crystal & method & remark & static dielectric constant ε$_{0}$ \\
\hline
(Zr$_{0.43}$Hf$_{0.34}$Si$_{0.23}$)O$_{2}$ glass & ML-DFT (r2SCAN) & a learned potential made the glass & 16.1 \\
Zr$_{15.9}$Al$_{12.7}$Y$_{11.2}$O$_{45.1}$N$_{15}$ glass & ML-DFT (r2SCAN) & a learned potential made the glass & 19.2 \\
Si-Zr-B-O glass (cation ratio Si:Zr:B = 74:24:2) & ML-DFT (r2SCAN) & a learned potential made the glass & 5.99 \\
amorphous Sb39As18Te43 & ML-DFT (r2SCAN) & a learned potential made the glass & 41.8 \\
Si-Mg-Na-O glass (cation ratio Si:Mg:Na = 55:25:20) & ML-DFT (r2SCAN) & a learned potential made the glass & 6.12 \\
amorphous Si33Bi26Ta26La15 oxide & ML-DFT (r2SCAN) & a learned potential made the glass & 15.7 \\
Ba-In-Zn-O glass (cation ratio Ba:In:Zn = 66:23:11) & ML-DFT (r2SCAN) & a learned potential made the glass & 16.5 \\
Al-Si-Sn-Ga-O glass (cation ratio Al:Si:Sn:Ga = 55:20:15:10) & ML-DFT (r2SCAN) & a learned potential made the glass & 8.7 \\
tungsten-silicon-hydrogen glass (64 at.% W, 11 at.% Si and 25 at.% H, mass density 1.876 g cm⁻³) & ML-DFT (r2SCAN) & a learned potential made the glass & 16.1 \\
amorphous La60Nb37Si3 oxide & ML-DFT (r2SCAN) & a learned potential made the glass & 22.9 \\
B$_{35.4}$Si$_{4.4}$Al$_{4.4}$O$_{30.1}$N$_{25.6}$ glass & ML-DFT (r2SCAN) & a learned potential made the glass & 4.89 \\
Si-Ti-Li-O glass (cation ratio Si:Ti:Li = 60:25:15) & ML-DFT (r2SCAN) & a learned potential made the glass & 7.02 \\
amorphous Sb35Se43Te22 & ML-DFT (r2SCAN) & a learned potential made the glass & 35.3 \\
amorphous Si26S60Ta14 & ML-DFT (r2SCAN) & a learned potential made the glass & 7.14 \\
bismuth-selenium-sulfur glass (17 at.% Bi, 78 at.% Se and 5 at.% S) & ML-DFT (r2SCAN) & a learned potential made the glass & 15.7 \\
amorphous Mg49Si29Hf22 oxynitride with 11% N & ML-DFT (r2SCAN) & a learned potential made the glass & 10.9 \\